# A fitted model's guesses for known or invented materials (not calculations)

At the ML-r2SCAN+U level, the (010) surface of Ba3Cr2O8 [Cc] (from the bulk band edges) shows an ionization energy of 3.79 eV.